Estimates for ideal, clean interfaces

When the LaScO3 (001)–La (001) interface is calculated with ML-predicted r2SCAN+rVV10 (remark: this method failed a lab check: a work of adhesion's change between two substrates), the work of separation is 1.4 J/m².
When Ti5Se4 (100)/TaB2 (10-11) is calculated with ML-predicted r2SCAN+rVV10, the work of separation is 0.87 J/m².
When Y(0001) on C-ended W2C(110) (ζ-Fe2N structure) is calculated with ML-predicted r2SCAN+rVV10 (remark: this method has passed no lab check, and failed one on pairs that react), the work of separation is 3.89 J/m².
We ran ML-predicted r2SCAN+rVV10 on the RuO2 (101)–In (101) interface (remark: this method has passed no lab check, and failed one on pairs that react) and found that its work of separation is 1.58 J/m².
We ran ML-predicted r2SCAN+rVV10 on Pm-3m ThRh3(100) on Pm-3m FeNi3(110) and found that its work of separation is 4.75 J/m².
We ran ML-predicted r2SCAN+rVV10 on P63/mmc Ti2AlC(0001) on Fd-3m Ge(110) (remark: this method failed a lab check: work of separation) and found that its work of separation is 3.66 J/m².
We ran ML-predicted r2SCAN+rVV10 on AuI (001)/InGaAs2 (100) [zincblende (110)] and found that its work of separation is 0.22 J/m².
We ran ML-predicted r2SCAN+rVV10 on YbPd (111)/hexagonal CdS (0001)A (remark: this method failed a lab check: work of separation) and found that its work of separation is 1.79 J/m².
We ran ML-predicted r2SCAN+rVV10 on AgYTe2 (101)/Mg3Sb2 (01-11) and found that its work of separation is 0.46 J/m².
We ran ML-predicted r2SCAN+rVV10 on Ag2SiS3 (10-1)/Li2O (111) and found that its work of separation is 0.33 J/m².
When Mg2SiO4 (100)/trigonal La2O3 (01-11) is calculated with ML-predicted r2SCAN+rVV10, the work of separation is 1.18 J/m².
We ran ML-predicted r2SCAN+rVV10 on TlInSe2 (211)/PbS (100) and found that its work of separation is 0.41 J/m².
We ran ML-predicted r2SCAN+rVV10 on Er (10-10)/Nb6C5 (021) and found that its work of separation is 3.84 J/m².
When CuGaS2 (110)/MnTiO3 (10-14) is calculated with ML-predicted r2SCAN+rVV10, the work of separation is 0.92 J/m².
When Si (111)/TlInS2 (0001) is calculated with ML-predicted r2SCAN+rVV10, the work of separation is 0.77 J/m².
We ran ML-predicted r2SCAN+rVV10 on SrTl (110)/TaP (001) and found that its work of separation is 2.64 J/m².
When Sb (0001)/NbTe2 (10-1) is calculated with ML-predicted r2SCAN+rVV10, the work of separation is 0.25 J/m².
When Cr5B3 (112)/PdHg (110) is calculated with ML-predicted r2SCAN+rVV10, the work of separation is 2.95 J/m².
When the C49-type TiSi2 (001)–Hf (0001) interface is calculated with ML-predicted r2SCAN+rVV10 (remark: this method has passed no lab check, and failed one on pairs that react), the work of separation is 4.07 J/m².
We ran ML-predicted r2SCAN+rVV10 on YSi (010)/RbSmO2 (10-11) (remark: this method failed a lab check: work of separation) and found that its work of separation is 0.83 J/m².
We ran ML-predicted r2SCAN+rVV10 on the YAlO3 (010)–Ru (0001) interface (remark: this method failed a lab check: a work of adhesion's change between two substrates) and found that its work of separation is 2.31 J/m².
When RbI (100)/AlGaAs2 (001) [zincblende (100)] is calculated with ML-predicted r2SCAN+rVV10, the work of separation is 0.29 J/m².
When Fm-3m Cu(110) on I4/mmm NbPd3(101) is calculated with ML-predicted r2SCAN+rVV10, the work of separation is 4.35 J/m².
We ran ML-predicted r2SCAN+rVV10 on Ti2GaC (0001)/ZnTe (110) (remark: this method failed a lab check: work of separation) and found that its work of separation is 2.41 J/m².